Machine-learning estimates, not calculations

* Fddd TiSi2(001) on Pnnm CrB4(001): ML-predicted r2SCAN+rVV10 work of separation per unit area 3.72 J/m2
* P6222 NbGe2(10-10) on F-43m InP(110): ML-predicted r2SCAN+rVV10 (remark: this method failed a lab check: work of separation) work of separation per unit area 1.56 J/m2